According to ML-r²SCAN, monoclinic Li5TaO5 (space group C2/c, no. 15) (remark: without LO-TO splitting) has a top optical phonon of 826 cm⁻¹.